Estimates, from a fitted model

Columns: ML-estimated polycrystalline shear modulus [GPa]; ML-estimated Debye temperature [K]; ML-estimated formation energy [eV/atom]; ML-estimated highest optical phonon frequency [cm⁻¹]
Ba$_{0.42}$Ni$_4$Sb$_{6.9}$Sn$_{5.1}$ 45.0 271 -0.26 220
Cr$_{0.3}$V$_{0.7}$O$_2$ 58 521 -2.4 870
Tl$_{0.96}$In$_{0.04}$ 5.9 80.5 0.01 97
Cu0.9Ni0.1 54 354 -0.01 260
N0.8O0.2C0.967 8.6 311 0.29 2400
O$_2$Hf$_{0.75}$Ti$_{2.25}$ 103 499 -2.3 540
Ga5 Na3 S10 Sr1 17.5 267 -1.2 410
Ce2 Nb1 O8 V1 48.7 400 -3.3 840
O4 Sb1 Tb1 68 422 -2.7 760
O9 Si4 43.7 580 -3.1 1200
Mg2Si0.44Sn0.22Ge0.33Bi0.01 43.1 465 -0.29 280
Cr$_{0.99}$Mo$_{0.01}$ 115 617 0.06 300
Mg$_{2.88}$Zn$_{0.12}$Sb$_{1.4925}$Bi$_{0.4975}$Te$_{0.01}$ 14.9 205 -0.45 260
Ba$_{0.84}$Ce$_{0.16}$Os$_2$As$_2$ 47.9 237 -0.46 290
Co2 K2 O5 Si1 27.9 379 -2.1 920
Ti$_3$Si$_{0.3}$Ge$_{0.7}$C$_2$ 133 730 -0.9 680
LaBe3As3 56 397 -0.69 540
Si1 Sn1 Ti2 64 415 -0.60 420
Cd1 Sb2 Sr2 21.4 211 -0.9 170
Pr0.75Yb0.25 14.1 139 -0.05 120
Sb2 Sn3 Te6 17.6 168 -0.24 150
Ga1 O7 Pr1 Zr2 79 508 -3.4 800
SrRu4Be3O12 82 540 -1.9 820
Mn$_{2.43}$Fe$_{0.47}$Ca$_{0.12}$Al$_{0.099}$Ga$_{1.881}$Si$_3$O$_{12}$ 82 629 -2.6 990
Mg2 Mn1 O8 Sb2 76 536 -2.2 770
Ga1 Mg2 V1 [Fm-3m] 43.2 391 -0.11 310
KSrF3 22.8 336 -3.7 340
Ge1 Mn1 O6 Zr1 105 626 -2.6 770
PrFe2O4Br 40.4 353 -2.2 670
P2 Tb1 [Fd-3m] 53 360 -1.2 400
Al0.97Ga0.03 29.5 435 -0.05 320
Zr$_{1.7}$Ni$_2$Sn$_{1.3}$ 67 353 -0.65 250